Task: estimate the ML-r2SCAN result for DyBi2O4F (space group P4/mmm).
Answer: high-frequency dielectric constant 5.00

Task: estimate the ML-r2SCAN result for a film of crystalline Ti3NbC4 on a-HfO2, with 7 O/nm² at the interface (remark: a learned potential made the glass).
Answer: unrelaxed work of adhesion 2.95 J/m^2

Q: What does ML-r²SCAN+rVV10 give for amorphous SnMgZnOx (Sn:Mg:Zn = 76:16:8) (remark: a learned potential made the glass)?
A: The E-modulus is 127 GPa.

Task: estimate the ML-r²SCAN with HSE06 band edges result for the H interstitial in monoclinic SnZnCu2O4 (space group #4) (remark: further charges may be stable).
Answer: (0/1+) level relative to the valence band maximum 1.18 eV